# Predictions of a model fitted to DFT for materials that may not exist (not simulated directly)

According to ML-r²SCAN+rVV10 with HSE06 band edges, Li₂Te(110) [Fm-3m] contacted by YSi₂(11-20) [P6/mmm] (remark: this method failed a lab check) has an Ec − EF at the interface of 1.4 eV.
At the ML-r²SCAN level, monoclinic K₂Bi₂US₆ (space group C2/m, #12) shows an optical dielectric constant calculated with r2SCAN of 5.7.
At the ML-r²SCAN level, orthorhombic BaMg₂O₃ (space group Immm, #71) shows an electronic part of the relative permittivity (εel) of 3.5.
According to ML-r²SCAN+rVV10, the (101) surface of triclinic Ti₂Al₄FeAuBr₂₂ (space group P-1, #2) has an E_vac − E_VBM of 6.5 eV.
According to ML-HSE06 on a learned potential's paths, Ni migration by the vacancy mechanism in Mn7Cr5Ni5O23 (space group P-42m) (charge: 2, path: the easiest) has a migration energy of 1.1 eV.
According to ML-r²SCAN+U, orthorhombic ScSnO(BO₃) (space group Pnma, #62) (remark: without LO-TO splitting) has a highest Γ-point phonon frequency of 1339 cm^-1.
At the ML-r²SCAN+rVV10 level, Mg(0001)/TiO₂(100) (rutile type) (remark: this method failed a lab check) shows an ideal work of separation of 1.3 J/m².
At the ML-r²SCAN+rVV10 level, Ni₃Sn₄(100) [C2/m] on a Pt(111) [Fm-3m] substrate (remark: this method failed a lab check) shows an ideal work of separation of 3.4 J/m².
According to ML-r²SCAN+rVV10 with HSE06 band edges, a substitutional Mg impurity at the Zn site (Mg_Zn) in tetragonal AgZn₂InTe₄ (space group I-42m, #121) (remark: further charges may be stable) has an ε(1−/0) − Ev of 1.8 eV.
According to ML-HSE, rhombohedral AuGaSiF₆ (space group R3m, #160) has an estimated energy band gap of 2.9 eV.
According to ML-r²SCAN+rVV10, orthorhombic Ge₈Bi₈Sb₃As₂₁ (space group Pna2₁, #33) (temperature: 300) has a lattice contribution to the thermal conductivity at 300 K (directional average, single isotope per element, r2SCAN + BTE) of 2.3 W m⁻¹ K⁻¹.
According to ML-r²SCAN with HSE06 band edges, Se on S's site in Bi2Sb4S9 (space group P-3c1) (in the growth that favours it most) (remark: further charges may be stable) has a defect formation energy E^f for a mid-gap Fermi level of 0.0 eV.
At the ML-r²SCAN level, Au3Ni (space group Pm-3m) shows an intrinsic resistivity at 300 K of 8 μΩ cm.
At the ML-r²SCAN level, tetragonal MgOs₄Mn₈ (space group I4/mmm, #139) shows a formation enthalpy of 0.0 eV/atom.
At the ML-r²SCAN+rVV10 level, amorphous Mg46Ti29La25 oxide (remark: a learned potential made the glass) shows a ΔEf of -3.3 eV/atom.
According to ML-r²SCAN on a learned potential's paths, Bi migration by the vacancy mechanism in Bi5PS6 (space group C2/m) (charge: 2, path: the easiest) has a migration energy of 1.0 eV.